Estimates, from a fitted model

# ML-estimated enthalpy of formation ΔH_f [eV/at.]; ML-estimated melting point [kelvin]; ML-estimated Debye temperature [kelvins]
Zr2FeNi, -0.33 1400 316
LuSn2, -0.57 1300 231
Na₁.₉₂Ni₀.₀₈Co₄O₇, -1.46 1600 473
CsCo(SO₄)₂, -1.70 1000 321
Mg₂Ag₂S₃O₁₂, -1.79 1000 404
Al₄SnS₈, -1.14 1300 323
K₇Ta₂F₁₇, -3.32 880 261
zirconium tetraiodide, -1.01 710 113